{"formula": "Zr2Rh4Zn3", "sg": "#12", "xc": "ML-r2SCAN meta-GGA", "reflectance (633 nm) [%]": 53.5}
{"formula": "SnFeBiGe", "sg": "#44", "xc": "ML-r2SCAN meta-GGA", "largest spin moment within a sphere [μB]": 2.61}
{"formula": "SrNb2O4", "sg": "Pbcm", "xc": "ML-r2SCAN meta-GGA", "ionic permittivity": 3.68}
{"formula": "Ba2Zn3In5", "sg": "#72", "xc": "ML-r2SCAN meta-GGA", "reflectance (450 nm) [%]": 56.0}
{"formula": "Na2PdI6", "sg": "#162", "xc": "ML-r²SCAN+rVV10 shifted to the HSE06 gap", "predicted onset above band gap [eV]": 0.138}
{"formula": "RbAsO(OH)4", "sg": "#2", "xc": "ML-r2SCAN meta-GGA", "predicted least direct gap with spin-orbit coupling [eV]": 4.99}
{"formula": "SrTaPO6", "sg": "#163", "xc": "ML-r2SCAN meta-GGA", "hole Frohlich coupling": 6.5}
{"formula": "CaB4O7", "sg": "C2/c", "xc": "ML-r2SCAN meta-GGA", "reflectance below the gap": 0.0671}